Estimates, from a fitted model

For each compound: ML-estimated band gap [eV]; ML-estimated melting point [K]; ML-estimated rigidity modulus [GPa]; ML-estimated Debye temperature [K]
Ba3Li2Si2S8 is 3.99 1400 23 278
Gd1.6Pr0.4Te3 is 0.68 1700 26 194
CsTa0.1Nb0.9WO6 is 3.41 1600 45 318
Ba2AlSbSe5 is 2.07 1200 20 198
BaBiBS3.6O0.4 is 2.15 1100 16 203
In2.85Ga0.15CuSb2Te2 is 0.57 930 21 204
K3Al4Bi3S12 is 2.26 1000 14 215
Ba4Zn2SO9 is 4.44 1600 31 305
MnTe2ISb (C2/m) is 1.04 900 13 149
MgGa2SiS6 is 3.68 1300 24 320
F5InPb2 is 3.81 860 18 188
Zn3As4I2O8 is 3.47 970 19 238
Ca0.15Ba2.85TiO5 is 3.82 2000 41 322
Rb2PtBr6 is 1.81 800 7.0 124
YbCuH3SO7 is 3.32 950 27 365
In0.96Cr0.04PF6 is 4.91 460 5.8 173
Sc1.95Yb0.05O3 is 5.81 2700 90 674
MnFe3B2O8 is 1.43 1500 62 559
BaLiNdTe3 is 1.87 1500 19 183
LiTe is 1.10 870 12 195
KGeN is 2.13 990 33 361
ErIn3S5.7Se0.3 is 1.51 1300 27 258
TaTi2Cu3O9 is 2.23 1600 51 407
Nd2SeO6 is 4.48 1800 51 387